Values estimated by a neural network for known or invented materials (not first-principles results)

| Formula | Symmetry | System | Method | Remark | Result |
|---|---|---|---|---|---|
| Sb(01-12)–single-layer GeS interface | - | - | ML-r²SCAN+rVV10 | - | rigid work of separation 0.4 J/m^2 |
| Co72Y28 glass | - | - | ML-r2SCAN | a learned potential made the glass | mass density (ρ) 6.9 g/cm^3 |
| monoclinic ytterbium thallium bismuth oxide (Yb3Tl3Bi4O12) | No. 3 | - | ML-r2SCAN | - | electronic dielectric constant 5.7 |
| Cmcm Ca3VN3(001) on Pm-3m SrTiO3(110), fit 2 | - | - | ML-r²SCAN+rVV10 with HSE06 band edges | - | valence band offset (Ca3VN3 relative to SrTiO3) 2.3 eV |
| amorphous Ge0.94Mg0.06OxNy (N/(N+O) = 0.21) | - | - | ML-r2SCAN | a learned potential made the glass | energy of formation (E_form) -1.8 eV/atom |
| In0.875Al0.125As0.875Sb0.125/In0.375Al0.625As0.6875P0.3125 heterostructure, coherently strained to (001)-oriented InAs | - | - | ML-HSE06 + spin-orbit coupling | this method failed a lab check | valence band offset (In0.875Al0.125As0.875Sb0.125 relative to In0.375Al0.625As0.6875P0.3125) 0.2 eV |
| hexagonal La3CuSiSe7 | No. 173 | (11-20) surface | ML-RPBE | - | ΔE_H (RPBE) 0.6 eV |
| orthorhombic rubidium neodymium fluoride (Rb2NdF5) | No. 62 | (1 1 1) surface | ML-r²SCAN+rVV10 | 4f levels left out | valence band maximum below the vacuum level 7.0 eV |